Properties predicted by machine learning.

With ML-HSE06, we obtain for EuSiSe3 [Pnma] an estimated band gap E_g of 1.88 eV.
With ML-HSE06, we obtain for Ca3CuInCO2N [R3m] an estimated band gap E_g of 0.11 eV.
Calculations on LiO2 [Immm] with ML-HSE06 yield an estimated band gap E_g of 1.51 eV.
With ML-DD-RSH-CAM with spin-orbit coupling, we obtain for NbInBi2O7 [Cc, no. 9] an estimated band gap E_g of 4.06 eV.
Calculations on SrMn2V2O8 [I41cd, no. 110] with ML-PBE0 yield an estimated band gap E_g of 4.41 eV.
With ML-HSE06, we obtain for C7H7CuBrO6 [C2/c, no. 15] an estimated band gap E_g of 3.64 eV.
With ML-DD-RSH-CAM with spin-orbit coupling, we obtain for CsTl(CN)4 [I41/a, no. 88] an estimated band gap E_g of 9.84 eV.
With ML-HSE06, we obtain for Na4Y3NpS8 [R-3m, no. 166] an estimated band gap E_g of 1.78 eV.